A fitted model's guesses for known or invented materials (not first-principles results):

orthorhombic Cu₂Fe₃As₂O₁₃ [#51]
functional: ML-r2SCAN+U
intraband plasma frequency: 0.94 eV

tetragonal RhZrSr [#129]
functional: ML-r²SCAN
heat of formation: -0.48 eV per atom

tetragonal MnAgCsSe₂ [#119]
functional: ML-r2SCAN+rVV10
effective mass of holes: 1.08 m0

tetragonal AlCo₄Mn₂Sb [#141]
functional: ML-r²SCAN
estimated energy band gap: 0.00 eV

triclinic InCa₄BaN₂F₇ [#2], (110) surface plane
functional: ML-r²SCAN
E_vac − E_VBM: 3.45 eV

Ni₂Si/GaN(0001̄) interface
functional: ML-r²SCAN
interface energy per unit area: 2.00 J/m2

orthorhombic Ge₅Se₇S₅ [#64], (041) surface plane
functional: ML-r2SCAN+rVV10
E_vac − E_VBM: 5.84 eV

CoCuSi glass (atomic ratio Co:Cu:Si = 68:11:21)
functional: ML-r²SCAN
remark: a learned potential made the glass
volumetric mass density: 7.94 g/cm³

MgAl2S4 [R-3m], interstitial H, in the growth that favours it most
functional: ML-r2SCAN+rVV10 with HSE06 band edges
remark: further charges may be stable
formation energy with the Fermi level at midgap: 1.35 eV

monolayer BiOI on 1T-TaSe2
functional: ML-r2SCAN+rVV10 with HSE06 band edges
remark: this method failed a lab check
n-type SBH: 0.20 eV

InSbTe glass (atomic ratio In:Sb:Te = 17:41:42)
functional: ML-r2SCAN with HSE06's shift
remark: a learned potential made the glass; this method failed a lab check
estimated Tauc-plot optical bandgap: 0.39 eV

Se solute in Cu at 400 K
functional: ML-r²SCAN
grain boundary segregation free energy: -0.86 eV